ML estimates for possibly hypothetical materials (not calculations):

Calculations on a-YZrLaOx (Y:Zr:La = 41:30:29) with ML-r2SCAN with HSE06's shift (remark: a learned potential made the glass; this method failed a lab check) yield a predicted Tauc gap of 5.22 eV.

Calculations on a-Hf-Zr-Si-O-N (cation ratio Hf:Zr:Si = 56:29:15, N/(N+O) = 0.34) with ML-r2SCAN with HSE06's shift (remark: a learned potential made the glass; this method failed a lab check) yield a predicted Tauc gap of 3.58 eV.

Calculations on a-Ge–As–Sb–Se (11 at.% Ge, 9 at.% As, 8 at.% Sb and 72 at.% Se) with ML-r2SCAN with HSE06's shift (remark: a learned potential made the glass; this method failed a lab check) yield a predicted Tauc gap of 1.59 eV.

With ML-r2SCAN with HSE06's shift, we obtain for a-Ge–Si–S (27 at.% Ge, 33 at.% Si and 40 at.% S) (remark: a learned potential made the glass; this method failed a lab check) a predicted Tauc gap of 1.31 eV.

Calculations on a-Ca–Se–S (14 at.% Ca, 76 at.% Se and 10 at.% S) with ML-r2SCAN with HSE06's shift (remark: a learned potential made the glass; this method failed a lab check) yield a predicted Tauc gap of 1.63 eV.

With ML-r2SCAN with HSE06's shift, we obtain for a-Ge–B–S (20 at.% Ge, 14 at.% B and 66 at.% S) (remark: a learned potential made the glass; this method failed a lab check) a predicted Tauc gap of 2.47 eV.

Calculations on a-HfAlZrOx (Hf:Al:Zr = 42:36:22) with ML-r2SCAN with HSE06's shift (remark: a learned potential made the glass; this method failed a lab check) yield a predicted Tauc gap of 5.44 eV.

Calculations on a-SiNaPBaOx (Si:Na:P:Ba = 54:25:13:8) with ML-r2SCAN with HSE06's shift (remark: a learned potential made the glass; this method failed a lab check) yield a predicted Tauc gap of 6.39 eV.

With ML-r2SCAN with HSE06's shift, we obtain for a-Ge–Si–Te (18 at.% Ge, 37 at.% Si and 45 at.% Te) (remark: a learned potential made the glass; this method failed a lab check) a predicted Tauc gap of 0.82 eV.

With ML-r2SCAN with HSE06's shift, we obtain for a-Ge–Te–Se (13 at.% Ge, 26 at.% Te and 61 at.% Se) (remark: a learned potential made the glass; this method failed a lab check) a predicted Tauc gap of 1.11 eV.

With ML-r2SCAN with HSE06's shift, we obtain for a-SiPAlOx (Si:P:Al = 51:34:15) (remark: a learned potential made the glass; this method failed a lab check) a predicted Tauc gap of 7.55 eV.

Calculations on a-AlZrSiBaOx (Al:Zr:Si:Ba = 32:29:23:16) with ML-r2SCAN with HSE06's shift (remark: a learned potential made the glass; this method failed a lab check) yield a predicted Tauc gap of 5.63 eV.

With ML-r2SCAN with HSE06's shift, we obtain for a-Ti–Te–Se (16 at.% Ti, 19 at.% Te and 65 at.% Se) (remark: a learned potential made the glass; this method failed a lab check) a predicted Tauc gap of 1.11 eV.

With ML-r2SCAN with HSE06's shift, we obtain for a-TiYHfSiOx (Ti:Y:Hf:Si = 36:25:21:18) (remark: a learned potential made the glass; this method failed a lab check) a predicted Tauc gap of 4.43 eV.

With ML-r2SCAN with HSE06's shift, we obtain for amorphous Si92P8 oxynitride with 52% N (remark: a learned potential made the glass; this method failed a lab check) a predicted Tauc gap of 5.10 eV.

Calculations on amorphous Fe76Y24 oxide with ML-r2SCAN with HSE06's shift (remark: a learned potential made the glass; this method failed a lab check) yield a predicted Tauc gap of 3.98 eV.